compound	theory	remark	WF_eff [eV]
SbW on amorphous Al2O3	ML-r2SCAN	a learned potential made the glass; this method failed a lab check	4.6
amorphous ZrO$_{2}$ with a Pb$_{3}$Tc overlayer	ML-r2SCAN	a learned potential made the glass; this method failed a lab check	4.1
amorphous SiO$_{2}$ with a Si$_{3}$Zn overlayer	ML-r2SCAN	a learned potential made the glass; this method failed a lab check	4.0
amorphous ZrO$_{2}$ with a crystalline NbTa overlayer	ML-r2SCAN	a learned potential made the glass; this method failed a lab check	3.6
amorphous HfSiO$_{4}$ with a NbRu overlayer	ML-r2SCAN	a learned potential made the glass; this method failed a lab check	4.3
amorphous Al$_{2}$O$_{3}$ with a crystalline W$_{3}$YN$_{4}$ overlayer, with 4.5 O/nm² at the interface	ML-r2SCAN	a learned potential made the glass; this method failed a lab check	4.4
amorphous Al$_{2}$O$_{3}$ with a CoLu overlayer	ML-r2SCAN	a learned potential made the glass; this method failed a lab check	3.4
amorphous HfO$_{2}$ with a HfPd overlayer	ML-r2SCAN	a learned potential made the glass; this method failed a lab check	3.6
amorphous Al$_{2}$O$_{3}$ with an AuCa overlayer, with 2 O/nm² at the interface	ML-r2SCAN	a learned potential made the glass; this method failed a lab check	3.5
amorphous Al$_{2}$O$_{3}$ with a CdLu overlayer, with 7 O/nm² at the interface	ML-r2SCAN	a learned potential made the glass; this method failed a lab check	3.6
amorphous ZrO$_{2}$ with a crystalline Mo$_{3}$ZrN$_{4}$ overlayer, with 4.5 O/nm² at the interface	ML-r2SCAN	a learned potential made the glass; this method failed a lab check	4.7
crystalline Pt3Ru on amorphous ZrO2 with 7 O/nm² between them	ML-r2SCAN	a learned potential made the glass; this method failed a lab check	6.1